At the ML-r2SCAN level, InP(110) contacted by YH2 shows an interface energy of -0.4 J/m².
According to ML-r2SCAN, InGaP2(110) contacted by Ta2Si has an interface energy of 1.1 J/m².
At the ML-r2SCAN level, ZnO(0001) contacted by Zr2Ni shows an interface energy of -5.8 J/m².
According to ML-r2SCAN, Ge(110) contacted by Ni has an interface energy of 0.3 J/m².
According to ML-r2SCAN, H-terminated diamond(111) contacted by La3Sn7 has an interface energy of -0.4 J/m².
According to ML-r2SCAN, GaSb(001) contacted by TiIr3 has an interface energy of 0.9 J/m².
At the ML-r2SCAN level, InAlAs2(001) contacted by ZrIr2 shows an interface energy of 0.8 J/m².
According to ML-r2SCAN, Si(001) contacted by PdSn4, with Ge segregated at the interface has an interface energy of 0.7 J/m².
According to ML-r2SCAN, Nb3Se4 on SiGe(001) has an interface energy of 1.0 J/m².
According to ML-r2SCAN, GaN(000-1) contacted by TaNi3 has an interface energy of 2.0 J/m².
According to ML-r2SCAN, β-Ga2O3(100) contacted by CaAu5 has an interface energy of -0.6 J/m².
According to ML-r2SCAN, YZn on β-Ga2O3(-201) has an interface energy of -4.8 J/m².
At the ML-r2SCAN level, SiGe(110) contacted by VIr shows an interface energy of 0.6 J/m².
At the ML-r2SCAN level, YIn on GaSb(001) shows an interface energy of -0.6 J/m².
At the ML-r2SCAN level, AlN(0001) contacted by LaGe shows an interface energy of 1.7 J/m².
At the ML-r2SCAN level, Cd2SeTe(110) contacted by TaGe2 shows an interface energy of 1.2 J/m².